These calculated values have been blurred a little, so none is exact

{"compound": "4H-SiC", "space_group": "P63mc", "system": "C on Si's site next to S on C's site", "method": "approximate HSE06", "remark": "C_Si–S_C can rearrange into a lower defect", "ε(+1/0) − Ev [eV]": 2.4}
{"compound": "HfO2", "space_group": "Pca21", "system": "Si on Hf's site next to interstitial H", "method": "approximate HSE06", "ε(+1/-1) − Ev [eV]": 3.68}
{"compound": "ordered Hf0.5Zr0.5O2", "space_group": "Pc, #7", "system": "lanthanum dopant on a hafnium site adjacent to a silicon dopant on a hafnium site (La(Hf)–Si(Hf)), alloy with ordered site occupancy", "method": "approximate HSE06", "remark": "the host may rearrange around La_Hf–Si_Hf(+1)", "binding energy Eb ((La(Hf)–Si(Hf)) (q = +1) formed from La(Hf) (q = 0) + Si(Hf) (q = +1), > 0 is attractive) [eV]": 0.29}
{"compound": "β-Si3N4", "system": "phosphorus dopant on a silicon site adjacent to a silicon vacancy (P(Si)–V(Si))", "method": "approximate HSE06", "remark": "the host may rearrange around P_Si–v_Si(+1); the host may rearrange around P_Si–v_Si(0); P_Si–v_Si can rearrange into a lower defect", "ε(+1/0) − Ev [eV]": 0.2}